Surrogate-model predictions

compound & method & remark & ideal work of separation (W$_{sep}$) [J m⁻²] \\
\hline
tetragonal CuInSe$_2$(101)/orthorhombic MgB$_7$(011) stack & ML-r²SCAN+rVV10 & - & 1.75 \\
tetragonal SnO(001)/tetragonal HfO$_2$(001) stack & ML-r²SCAN+rVV10 & - & 0.29 \\
tetragonal Gd$_2$BiO$_2$(001)/cubic ZrN(100) stack & ML-r²SCAN+rVV10 & - & 1.83 \\
cubic Fe(110)/tetragonal CuGaS$_2$(101) stack & ML-r²SCAN+rVV10 & this method failed a lab check: work of separation & 2.09 \\
P63/mmc Co(0001) on P312 SrGeTeO6(0001) & ML-r²SCAN+rVV10 & this method failed a lab check: work of separation & 0.49 \\
Im-3m Cr(110) on P63/mmc ZrNi3(10-10) & ML-r²SCAN+rVV10 & - & 4.39 \\
rhombohedral Mo$_3$Te$_4$(10$\bar{1}$1)/hexagonal Nb$_3$S$_4$(10$\bar{1}$0) stack & ML-r²SCAN+rVV10 & - & 1.23 \\
rhombohedral Ni$_3$C(10$\bar{1}$4)/orthorhombic Ag$_2$SO$_4$(011) stack & ML-r²SCAN+rVV10 & this method failed a lab check: work of separation & 2.07 \\
R-3c Ti2O3(0001) on Pm-3m TmTl(100) & ML-r²SCAN+rVV10 & - & 2.9 \\
tetragonal Zr$_2$Ni(110)/cubic K(110) stack & ML-r²SCAN+rVV10 & - & 0.93 \\
P213 CoSi(111) on Pm-3m YAg(111) & ML-r²SCAN+rVV10 & - & 3.18 \\
cubic VN(100)/orthorhombic FeAl$_3$Si$_2$(001) stack & ML-r²SCAN+rVV10 & - & 2.5 \\
tetragonal NbP(001)/orthorhombic BaZnF$_4$(010) stack & ML-r²SCAN+rVV10 & this method failed a lab check: work of separation & 0.87 \\
Fm-3m LaH2(111) on P63/mmc ScTe(10-10) & ML-r²SCAN+rVV10 & - & 0.92 \\
hexagonal LaBr$_3$(10$\bar{1}$0)/trigonal Mg$_4$Nb$_2$O$_9$(0001) stack & ML-r²SCAN+rVV10 & - & 0.38 \\
rhombohedral RbLaSe$_2$(0001)/orthorhombic BaSi$_2$O$_5$(100) stack & ML-r²SCAN+rVV10 & - & 0.85 \\